Surrogate-model predictions

C15 MgCu₂ (111)/δ-UO₃ (100) / ML-estimated r2SCAN+rVV10 (remark: this method failed a lab check: work of separation) / work of separation 2.45 J/m²
Os(0001) on LaInO3(010) (orthorhombic perovskite structure) / ML-estimated r2SCAN+rVV10 (remark: this method failed a lab check: a work of adhesion's change between two substrates) / work of separation 2.4 J/m²
cubic Pd₃Sn (111)/tetragonal BaS₃ (001) / ML-estimated r2SCAN+rVV10 (remark: this method failed a lab check: work of separation) / work of separation 1.2 J/m²
trigonal Pd₃P₂S₈ (0001)/hexagonal InN (10-10) / ML-estimated r2SCAN+rVV10 / work of separation 0.39 J/m²
Pm-3m LiTl(100) on R-3m Ge4As2Te7(0001) / ML-estimated r2SCAN+rVV10 (remark: this method failed a lab check: work of separation) / work of separation 1.04 J/m²
bcc Mo (100)/orthorhombic Cu₂SnTe₃ (010) / ML-estimated r2SCAN+rVV10 / work of separation 2.74 J/m²
cubic V₃Sb (100)/antifluorite K₂Te (111) / ML-estimated r2SCAN+rVV10 (remark: this method failed a lab check: work of separation) / work of separation 0.76 J/m²
tetragonal TiAl₃ (112)/tetragonal TiH₂ (101) / ML-estimated r2SCAN+rVV10 / work of separation 2.33 J/m²
tetragonal Sn (110)/hexagonal LaZn₅ (11-21) / ML-estimated r2SCAN+rVV10 / work of separation 1.73 J/m²
hexagonal Ru (10-10)/hexagonal NiSb (10-10) / ML-estimated r2SCAN+rVV10 / work of separation 2.75 J/m²
Y(0001) on YSi(010) (CrB structure) / ML-estimated r2SCAN+rVV10 (remark: this method has passed no lab check, and failed one on pairs that react) / work of separation 1.87 J/m²
fcc Pt (111)/cubic YIr₂ (100) / ML-estimated r2SCAN+rVV10 / work of separation 4.03 J/m²